1. Mg3MnS4 (space group P-43m): ML-DFT (r2SCAN) transverse wave speed cT 2.9 km s⁻¹
2. Fe6Co4Te3 (space group P63/mmc): ML-r2SCAN+rVV10 transverse wave speed cT 1.8 km s⁻¹
3. InSi2 (space group I41/amd): ML-DFT (r2SCAN) transverse wave speed cT 2.7 km s⁻¹
4. Sc6B5 (space group Immm): ML-DFT (r2SCAN) transverse wave speed cT 5.0 km s⁻¹
5. Zr2CuAlSi3 (space group Cmcm): ML-DFT (r2SCAN) transverse wave speed cT 4.1 km s⁻¹
6. S3Mn3B4 (space group Amm2): ML-DFT (r2SCAN) transverse wave speed cT 3.9 km s⁻¹
7. IrP3Se9 (space group Cc): ML-DFT (r2SCAN) transverse wave speed cT 1.6 km s⁻¹
8. Sc3PdGe3 (space group C2/m): ML-DFT (r2SCAN) transverse wave speed cT 3.2 km s⁻¹
9. Y6SnAl (space group I4/mmm): ML-DFT (r2SCAN) transverse wave speed cT 2.5 km s⁻¹
10. ScRhIrAgP (space group P4/nmm): ML-DFT (r2SCAN) transverse wave speed cT 2.6 km s⁻¹
11. NaIn2VF6 (space group R-3m): ML-r2SCAN+U transverse wave speed cT 2.0 km s⁻¹
12. MgTiO3 (space group R3c): ML-r2SCAN+U transverse wave speed cT 4.9 km s⁻¹
13. Cu6InF12 (space group R-3): ML-DFT (r2SCAN) transverse wave speed cT 1.9 km s⁻¹
14. O3Y2Au2 (space group C2/m): ML-DFT (r2SCAN) transverse wave speed cT 2.0 km s⁻¹
15. Ba4N2Se (space group Cmcm): ML-DFT (r2SCAN) transverse wave speed cT 1.7 km s⁻¹
16. Ca2W2CBi2 (space group I4/mmm): ML-DFT (r2SCAN) transverse wave speed cT 1.8 km s⁻¹